HfO2-ZrO2-SiO2 glass (27 mol% ZrO2 and 13 mol% SiO2, balance HfO2) by ML-r2SCAN+rVV10 (remark: a learned potential made the glass) -> formation energy -3.6 eV/atom
Al2O3-Ga2O3-ZnO glass (37.4 mol% ZnO and 24.4 mol% Ga2O3, balance Al2O3) by ML-r2SCAN+rVV10 (remark: a learned potential made the glass) -> formation energy -2.5 eV/atom
Mo63Zr24Si13 glass by ML-DFT (r2SCAN) (remark: a learned potential made the glass) -> formation energy 0.0 eV/atom
Al2O3-Y2O3-HfO2-SiO2 glass (24.2 mol% Y2O3, 24.2 mol% HfO2 and 24.2 mol% SiO2, balance Al2O3) by ML-r2SCAN+rVV10 (remark: a learned potential made the glass) -> formation energy -3.5 eV/atom